{"formula": "Fm-3m K2PtCl6(100) on P3121 AlAsO4(01-12)", "xc": "ML-r²SCAN+rVV10 with HSE06 band edges", "valence offset (film less substrate) [eV]": 2.08}
{"formula": "orthorhombic La2TiO5(001)/monoclinic MgV2O6(001) heterostructure", "xc": "ML-r²SCAN+rVV10 with HSE06 band edges", "valence offset (film less substrate) [eV]": 0.25}
{"formula": "high-temperature BaGeO3(001)/cubic SrN2O6(100) heterostructure", "xc": "ML-r²SCAN+rVV10 with HSE06 band edges", "valence offset (film less substrate) [eV]": 1.37}
{"formula": "cubic CaSe(100)/rhombohedral RbTbS2(10-14) heterostructure", "xc": "ML-r²SCAN+rVV10 with HSE06 band edges", "remark": "4f levels left out", "valence offset (film less substrate) [eV]": 0.55}
{"formula": "orthorhombic Au2O3(100)/cubic SrTiO3(100) heterostructure", "xc": "ML-r²SCAN+rVV10 with HSE06 band edges", "valence offset (film less substrate) [eV]": 0.17}
{"formula": "hexagonal SrCuAs(0001)/hexagonal MoTe2(0001) heterostructure", "xc": "ML-r²SCAN+rVV10 with HSE06 band edges", "valence offset (film less substrate) [eV]": 1.14}
{"formula": "P63/mmc Na3As(0001) on I41/amd SrCu2O2(101), fit 2", "xc": "ML-r²SCAN+rVV10 with HSE06 band edges", "valence offset (film less substrate) [eV]": 1.18}
{"formula": "tetragonal MgF2(110)/orthorhombic GeSe(100) heterostructure", "xc": "ML-r²SCAN+rVV10 with HSE06 band edges", "valence offset (film less substrate) [eV]": -6.41}
{"formula": "cubic PbSe(100)/hexagonal InGaO3(0001) heterostructure", "xc": "ML-r²SCAN+rVV10 with HSE06 band edges", "valence offset (film less substrate) [eV]": 3.35}
{"formula": "P-4m2 AlGaAs2(112) [zincblende (110)] on Ia-3 In2O3(110)", "xc": "ML-r²SCAN+rVV10 with HSE06 band edges", "valence offset (film less substrate) [eV]": 2.67}
{"formula": "1:2 ordered perovskite Ba3MgNb2O9(11-20)/cubic Cu3VS4(110) heterostructure", "xc": "ML-r²SCAN+rVV10 with HSE06 band edges", "valence offset (film less substrate) [eV]": -2.13}
{"formula": "tetragonal CdAs2(100)/hexagonal NiSi2(10-10) heterostructure", "xc": "ML-r²SCAN+rVV10 with HSE06 band edges", "valence offset (film less substrate) [eV]": -0.13}